crystal; symmetry; method; VB spin splitting [meV]
rubidium yttrium niobium oxide Rb2YNb5O15; #127; ML-r2SCAN with spin–orbit coupling; 0.00
BiTaO4; P21/c; ML-r2SCAN with spin–orbit coupling; 0.00
YBiO2Te; #11; ML-r2SCAN with spin–orbit coupling; 0.00
Rb9Hf2Ag3Pt4O15; #2; ML-r2SCAN with spin–orbit coupling; 0.00
TlLaOS; #166; ML-r2SCAN with spin–orbit coupling; 0.00
zinc hafnium tungsten oxide ZnHfWO6; #12; ML-r2SCAN with spin–orbit coupling; 0.00
C11H11F3Br2O4Te; #2; ML-r2SCAN with spin–orbit coupling; 0.00
cesium tungsten oxide Cs4WO5; #146; ML-r2SCAN with spin–orbit coupling; 3.71
AlNOF4; #63; ML-r2SCAN with spin–orbit coupling; 0.00
Be2Zn4Te3Se3; #5; ML-r2SCAN with spin–orbit coupling; 0.08
Na3GeTe3; P21/c; ML-r2SCAN with spin–orbit coupling; 0.00
rubidium gadolinium tantalum oxide Rb3GdTa2O8; #164; ML-r2SCAN with spin–orbit coupling; 0.00
radium thorium phosphide RaThP2; #166; ML-r2SCAN with spin–orbit coupling; 0.00
yttrium magnesium gallium sulfide YMgGa3S7; #111; ML-r2SCAN with spin–orbit coupling; 0.02
Na6Ca6Gd2Sb2O17; #2; ML-r2SCAN with spin–orbit coupling; 0.00
Cs4Rb2BiAs; P-6m2; ML-r2SCAN with spin–orbit coupling; 5.66
KTa(PO4)2; #12; ML-r2SCAN with spin–orbit coupling; 0.00
lithium cobalt copper oxide LiCoCu2O4; #5; ML-r2SCAN with spin–orbit coupling; 0.37
Sr2TeCl2; #160; ML-r2SCAN with spin–orbit coupling; 0.01
NaBi(SO4)2; #148; ML-r2SCAN with spin–orbit coupling; 0.00
InSrSbSe; #160; ML-r2SCAN with spin–orbit coupling; 1.30
sodium mercury telluride Na2HgTe2; #55; ML-r2SCAN with spin–orbit coupling; 0.00
TlIn3Co4Ge2Te8; #2; ML-r2SCAN with spin–orbit coupling; 0.01
(C6H8Zr2)(C6Br2F4); #2; ML-r2SCAN with spin–orbit coupling; 0.00
Ra2P2S6; #14; ML-r2SCAN with spin–orbit coupling; 0.00
cesium bismuth aluminum oxide Cs2Bi2Al2O7; #164; ML-r2SCAN with spin–orbit coupling; 0.00
CuInTeS; #9; ML-r2SCAN with spin–orbit coupling; 26.33
cesium thallium cadmium fluoride CsTlCdF4; #107; ML-r2SCAN with spin–orbit coupling; 1.48
BaMg3(P2O7)2; P21/c; ML-r2SCAN with spin–orbit coupling; 0.00
rubidium cadmium manganese iodide Rb2CdMnI6; #148; ML-r2SCAN with spin–orbit coupling; 0.00
NaHf(SiO3)(PO4); #4; ML-r2SCAN with spin–orbit coupling; 0.43
MgHfAsP; #24; ML-r2SCAN with spin–orbit coupling; 0.37